## trigonal CdAs2O6 [P-31m]
ML-r2SCAN results
lattice vibrational free energy at 100 K: 78.1 meV atom⁻¹

## monoclinic ordered In0.8Al0.2Sb [P21]
ML-r²SCAN+rVV10 results
lattice vibrational free energy at 100 K: 16.6 meV atom⁻¹

## tetragonal RbSb4F13 [I-4]
ML-r2SCAN results
lattice vibrational free energy at 100 K: 37.6 meV atom⁻¹

## Al2ZnCl8 [P31m]
ML-r²SCAN+rVV10 results
lattice vibrational free energy at 100 K: 33.2 meV atom⁻¹

## tetragonal CsAuF4 [I4/mcm]
ML-r2SCAN results
lattice vibrational free energy at 100 K: 33.3 meV atom⁻¹

## tetragonal AgZnPS4 [I-42m]
ML-r2SCAN results
lattice vibrational free energy at 100 K: 38.7 meV atom⁻¹

## orthorhombic Sc2ThS5 [Pnma]
ML-r2SCAN results
lattice vibrational free energy at 100 K: 35.8 meV atom⁻¹

## CuGaW2O8 [C2/c]
ML-r2SCAN results
lattice vibrational free energy at 100 K: 68.2 meV atom⁻¹

## tetragonal Ag2FeCS4 [I-42m]
ML-r2SCAN results
lattice vibrational free energy at 100 K: 40.5 meV atom⁻¹

## cubic MgSe [F-43m]
ML-r2SCAN results
lattice vibrational free energy at 100 K: 31.0 meV atom⁻¹

## tetragonal Sr3Eu2Ge15S20 [I-4m2]
ML-r2SCAN results
lattice vibrational free energy at 100 K: 28.8 meV atom⁻¹

## perovskite InCrO3
ML-r2SCAN results
lattice vibrational free energy at 100 K: 66.7 meV atom⁻¹